Predictions of a model fitted to DFT for possibly hypothetical materials.

Ce (111)/YPO4 (100) interface | ML-r2SCAN+rVV10 (remark: this method failed a lab check) | work of separation 1.07 J/m²
CuAu(101) on HfC(001) (rock salt structure) | ML-r2SCAN+rVV10 (remark: this method failed a lab check) | work of separation 2.22 J/m²
Cu(001) on SrO(001) (rock salt structure) | ML-r2SCAN+rVV10 (remark: this method failed a lab check) | work of separation 0.91 J/m²
Cu3Au (111)/ZrSiO4 (101) interface | ML-r2SCAN+rVV10 (remark: this method failed a lab check) | work of separation 1.03 J/m²
Cu (001)/Na2O (110) interface | ML-r2SCAN+rVV10 (remark: this method failed a lab check) | work of separation 1.14 J/m²
Cd (0001)/rutile-structured GeO2 (110) interface | ML-r2SCAN+rVV10 (remark: this method failed a lab check) | work of separation 0.87 J/m²
CuAu (101)/B-ended TiB2 (0001) interface | ML-r2SCAN+rVV10 (remark: this method failed a lab check) | work of separation 3.24 J/m²
Au(001) on Ga-ended Ti2GaC(0001) (211 MAX structure) | ML-r2SCAN+rVV10 (remark: this method failed a lab check) | work of separation 2.76 J/m²
Sb (0001)/BaWO4 (001) interface | ML-r2SCAN+rVV10 (remark: this method failed a lab check) | work of separation 0.27 J/m²
CuAu (101)/Cu2O (111) interface | ML-r2SCAN+rVV10 (remark: this method failed a lab check) | work of separation 1.76 J/m²
Al3Sc (111)/TaB (101) interface | ML-r2SCAN+rVV10 (remark: this method failed a lab check) | work of separation 3.34 J/m²
Sb (0001)/Si-ended RuSi (111) interface | ML-r2SCAN+rVV10 (remark: this method failed a lab check) | work of separation 1.15 J/m²
CuAu (101)/WSi2 (001) interface | ML-r2SCAN+rVV10 (remark: this method failed a lab check) | work of separation 2.83 J/m²
Pd(111) on Pd2Si(0001) (Fe2P structure) | ML-r2SCAN+rVV10 (remark: this method failed a lab check) | work of separation 3.45 J/m²
Bi (0001)/KCl (001) interface | ML-r2SCAN+rVV10 (remark: this method failed a lab check) | work of separation 0.19 J/m²
Zn (0001)/LaScO3 (001) interface | ML-r2SCAN+rVV10 (remark: this method failed a lab check) | work of separation 0.85 J/m²